Learned estimates of DFT results.

With ML-r²SCAN, we obtain for NdAl3SnO4F8 in No. 3 an ε(0) of 9.3.